crystal, symmetry, case, functional, remark, result
CrVWO7, #2, "neutral tungsten-site vacancy, W-rich growth conditions", ML-r²SCAN+U, -, defect formation enthalpy ΔHf 11.6 eV
Pd(111) on SnO2(100) (rutile structure), -, -, ML-r²SCAN+rVV10, this method failed a lab check, ideal work of separation (W_sep) 1.4 J/m²
SrAuSnF7, #7, strontium interstitial, ML-HSE, further charges may be stable, transition level ε(+1/0) measured from the VBM 2.2 eV
Rh(111)/β-NaFeO2-type MgSiN2(100), -, -, ML-r²SCAN+rVV10 with HSE06 band edges, -, n-type Schottky barrier height 3.5 eV
bilayer Fe4Te3Se3, -, -, ML-r²SCAN+rVV10, this method failed a lab check, interfacial work of separation 0.35 J/m²
amorphous Ge29As26In10Se35, -, -, ML-r²SCAN, a learned potential made the glass, static dielectric constant ε0 20
RbMg(C2O4)F, #14, "(111) face, from the bulk band edges", ML-HSE, -, E_vac − E_VBM 7.5 eV
MgBeS2, #122, substitutional lithium on the magnesium site, ML-HSE, further charges may be stable, transition level ε(0/−1) measured from the VBM 0.7 eV